{"compound": "Ba₇Hf(BO₃)₆", "space_group": "R3̄", "system": "V_Hf, in the growth limit that most favours this defect", "method": "ML-r2SCAN with HSE06 band edges", "remark": "further charges may be stable", "formation energy with Fermi level in mid gap [eV]": 0.7}
{"compound": "MgTaNi₁₆", "space_group": "C2/m", "method": "ML-r²SCAN", "estimated band gap [eV]": 0.0}
{"compound": "Mo₃Al₂B₁₂", "space_group": "Cmmm", "system": "V_Al (q = 0), aluminum-rich environment", "method": "ML-r²SCAN", "formation energy [eV]": 0.4}
{"compound": "amorphous Ge0.9Al0.1O1.95 on Si", "method": "ML-r2SCAN with hybrid band edges, after melting in r2SCAN", "remark": "this method failed a lab check", "electron barrier [eV]": 0.7}